α-BaCu2S2 (100) grown on cubic SrTiO3 (100), lattice match 2
functional: ML-r²SCAN+rVV10 with HSE06 band edges
valence offset (film less substrate): 2.63 eV

body-centered cubic W, dilute solid solution of silicon
functional: ML-r²SCAN
heat of solution from its element: 0.53 eV